ML-r2SCAN predicts that PtTa on top of ZrO₂ (remark: a learned potential made the glass; this method failed a lab check) has an effective work function of 4.14 eV.